Estimates for ideal, clean interfaces

- rhombohedral ScBO3 (10-14)/rhombohedral TlBiS2 (10-14) interface: ML-estimated r²SCAN+rVV10 work of separation 0.53 J/m²
- I-4 Zr3Te(110) on Im-3m Nb(110): ML-estimated r²SCAN+rVV10 work of separation 3.81 J/m²
- hexagonal TiSe (10-10)/rutile-type RuO2 (100) interface: ML-estimated r²SCAN+rVV10 work of separation 3 J/m²
- body-centered cubic K (100)/hexagonal close-packed Os (0001) interface: ML-estimated r²SCAN+rVV10 work of separation 1.15 J/m²
- hexagonal InN (11-20)/hexagonal WS2 (0001) interface: ML-estimated r²SCAN+rVV10 work of separation 0.43 J/m²
- rhombohedral PdCoO2 (0001)/trigonal Co2AlSi2 (11-20) interface: ML-estimated r²SCAN+rVV10 work of separation 4.83 J/m²
- cubic LuRh2 (110)/simple cubic Po (100) interface: ML-estimated r²SCAN+rVV10 work of separation 2.31 J/m²
- Pnma TlAgTe(100) on Pnma PbBr2(001): ML-estimated r²SCAN+rVV10 work of separation 0.43 J/m²